ML-r2SCAN+rVV10 gives B7GeBi2Cu2 (I4/mmm) an imaginary part of the dielectric function at 633 nm of 17.
ML-r²SCAN predicts that PdBa3Te2O9 (P-3m1, #164) has a 44 component of the elastic stiffness tensor in Voigt notation of 64 GPa.
ML-r²SCAN predicts that Pd10IrCoZn12 (P4_2/n, #86) has a mean sound speed of 2.5 km/s.
ML-r²SCAN predicts that Y9SiNi4Ge2Ru3 (P-4m2) has an ε′(633 nm) of 0.
ML-r²SCAN predicts that In3AgPd2Y3 (P-62m, #189) has an imaginary dielectric function ε2 (interband only) at 1.25 eV of 29.
ML-r2SCAN+U+rVV10 shifted to the HSE06 gap predicts that Mo3KI3Cl4 (P-31c, #163) has a predicted absorption onset relative to the band gap of 0.03 eV.
ML-r2SCAN+rVV10 predicts that BiEuSb2 (P4/mmm, #123) has a spectral extent of optical hyperbolicity of 0.00 eV.
ML-r2SCAN+rVV10 predicts that amorphous Si81H19 (at.%, 2.302 g/cm3) (remark: a learned potential made the glass; the potential biases the coordination) has an average CN of 4.
ML-r²SCAN predicts that Ir3Ni2In (P4/mmm, #123) has a reflectance (λ = 650 nm) of 68 %.
ML-r2SCAN+rVV10 gives Mg2Ba2Sb3 (C2/m, #12) a 11 component of the elastic stiffness tensor in Voigt notation of 68 GPa.
ML-r²SCAN gives Sc2CO (I-42d, #122) a phonon band centre of 365 cm^-1.
ML-r²SCAN predicts that AuSnTa3Ac (I-42m, #121) has a highest plasma frequency ωp in any direction of 3.4 eV.